Rough figures, taken from calculations and perturbed at random.

Checked the approximate HSE06 association energy (energy released on pairing) for v_Zn′′ + H_i^• -> (v_Zn-H_i)′ for H in an interstitial position complexed with a missing Zn atom in sphalerite SeZn and got 1.6 eV.
Using approximate r²SCAN+rVV10 with HSE06 band edges, we find that the hole barrier from the film into the substrate for P21/c ZnAs2(010) on Pnnm CaCl2(100) is 3.92 eV.
With exchange and correlation described by approximate r2SCAN, the vacancy–solute binding energy (positive values indicate attraction) for Ta migration by the vacancy mechanism in W (Im-3m, bcc, on W's site, paired with a vacancy of W) is 0.02 eV.
Entry for Pb in contact with Si(001): approximate r²SCAN with HSE06 band edges hole Schottky barrier = -0.12 eV.
We report the approximate HSE06 trap level Et − Ev (0/+) for Cu in an interstitial position complexed with a La substitutional on Hf in monoclinic HfO2 as 2.7 eV.
